Compound & Symmetry & Theory & Shear modulus G [GPa] \\
\hline
K4Na14Sr9O18 & P4mm & ML-r2SCAN+rVV10 & 36.6 \\